Predictions of a model fitted to DFT for known or invented materials

monoclinic Sc₆CuAl₃ (space group C2/m, #12) / ML-r2SCAN meta-GGA / predicted band gap: 0.00 eV
triclinic Rb₂Zn₂CrAg₅Cl₁₄ (space group P1, #1) / ML-r2SCAN meta-GGA / predicted band gap: 1.65 eV
junction between Ca₀.₅Pb₀.₅ZrO₃ and LaAl₀.₅Y₀.₅O₃, pseudomorphic on KNbO₃(001) / an ML model of a dielectric-dependent hybrid with spin–orbit coupling (remark: this method failed a lab check) / electron barrier from the first layer into the second: 1.30 eV
bilayer Mg(OH)₂ / ML-r2SCAN+rVV10 (remark: this method failed a lab check) / work of separation: 0.553 J/m²
tetragonal Sr₆Ca₂Ge₂BiN₉ (space group I4₁/a, #88) / ML-r2SCAN meta-GGA / bulk modulus: 82 GPa
orthorhombic AuZnBi(210) slab (space group Pnma, #62) / ML-r2SCAN+rVV10 / surface energy: 0.62 J/m²
ErFe8Al4 (space group P4/mmm) / ML-r2SCAN meta-GGA / bulk modulus: 121 GPa
orthorhombic SrCaTb₄Se₄S₄ (space group Pnma, #62) / ML-r2SCAN meta-GGA / mean lattice thermal conductivity with one isotope of each element at 300 K by the Boltzmann equation in r2SCAN: 2.05 W/(m K)
hexagonal Ta₂PtN(0001) slab (space group P6₃/mmc, #194) / ML-RPBE / adsorption energy of H by RPBE: -0.69 eV
1L ZrNCl/HfN (100) interface / ML-r2SCAN+rVV10 with HSE06 band edges (remark: this method failed a lab check) / electron barrier: -0.25 eV
Pt2Co5AlB2 (space group P4/mbm) / ML-r2SCAN meta-GGA / formation energy: -0.26 eV per atom
hexagonal AlAs(101̄0) slab (space group P6₃mc, #186) / ML-r2SCAN meta-GGA / ionization potential: 5.60 eV
tetragonal Cd₅OS₄ (space group I4̄m2, #119), interstitial H atom (Hᵢ) / ML-r2SCAN with HSE06 band edges (remark: further charges may be stable) / transition level above valence band (+1/0): 1.70 eV
orthorhombic K₂AlHI₄ (space group Pnma, #62) / ML-HSE06 hybrid DFT / predicted band gap: 4.63 eV
rhombohedral Y₃ScAg₂Ir₅(0001) slab (space group R3̄m, #166) / ML-r2SCAN meta-GGA / adsorption energy of H by r2SCAN: -0.71 eV
monoclinic Ti₃ZnIn (space group C2/m, #12), (Zn_Ti + Ti_Zn) defect complex, charge: 0 / ML-r2SCAN meta-GGA / energy to exchange two nearby atoms: 0.70 eV